compound; symmetry; method; remark; result
Rb2CaPdBr5; Cmc21; ML-r2SCAN+rVV10; -; ΔHf -1.68 eV per atom
a-Si0.54Ta0.46OxNy (N/(N+O) = 0.21); -; ML-hybrid DFT (HSE06); a learned potential made the glass; predicted band gap including tail states 3.55 eV